Estimates from a network trained on simulations (not calculations):

ML-DFT-r2SCAN predicts that ScFe3CoB3HN6 (space group I4/mmm) has a plasma energy ħω_p (r2SCAN) of 1.86 eV.

ML-r²SCAN with HSE06 band edges gives the point defect O_N in ordered In0.5Ga0.5N (space group Pna2_1) (remark: further charges may be stable) a transition level ε(+/0) measured from the VBM of 1.76 eV.

ML-r²SCAN+rVV10 predicts that the K2AgVTe4(001) surface (space group Fddd) has an IP of 4.54 eV.

ML-r²SCAN+rVV10 gives the point defect V_P (q = 0) in Ba4SiP4 (space group P-43n) (phosphorus-rich environment) a formation energy of 2.98 eV.

ML-r²SCAN+rVV10 with HSE06 band edges gives tetragonal PbClF (001) on orthorhombic ZnGeN2 (010) a valence band step from ZnGeN2 to PbClF of -1.05 eV.

ML-RPBE gives the CaIr2O6(0001) surface (space group P-31m) a RPBE-calculated chlorine adsorption energy ΔE_Cl* of 0.04 eV.

ML-DFT-r2SCAN gives Br dissolved in Al at 800 K a Gibbs energy of GB segregation of -1.60 eV.

ML-DFT-r2SCAN gives the Ti4ZnNi7(010) surface (space group Ama2) a surface formation energy of 2.18 J/m2.

ML-DFT-HSE06 predicts that the point defect Ir_Cu in BaCuSeF (space group P4/nmm) (remark: further charges may be stable) has a transition level ε(+/0) measured from the VBM of 0.67 eV.

ML-DFT-r2SCAN gives the W–Fe antisite pair in Zr6Fe3IrPt13W (space group Cmmm) (charge: 0) a total energy change on exchanging the positions of two nearby atoms of 0.40 eV.

ML-r²SCANh predicts that Cs9VGa2O9 (space group R32) has a static dielectric constant ε0 of 10.5.

ML-DFT-HSE06 gives ordered Mg0.75Zn0.25ZrCu2Si1.5Sn0.5 (space group I-4m2) an estimated bandgap energy of 0.00 eV.

ML-DFT-r2SCAN gives CuNi/Al2O3 (remark: a learned potential made the glass) a work of separation W_sep without relaxation of 1.27 J/m2.

an ML model of the study of a defect (r²SCAN+rVV10, against HSE06's band edges) gives the point defect Cd_i in ordered Na0.5Li0.5CN3O3 (space group Amm2) (remark: further charges may be stable) a mid-gap defect formation energy in the most favourable chemical-potential limit of 2.57 eV.

ML-DFT-HSE06 gives the Cs4PdP2Se8(10-1) surface (space group P2_1/c) (from the bulk band edges) an IP of 4.69 eV.

ML-r²SCAN and r²SCAN+rVV10 gives YAlSe3 (space group Cm) a static dielectric constant ε0 of 11.1.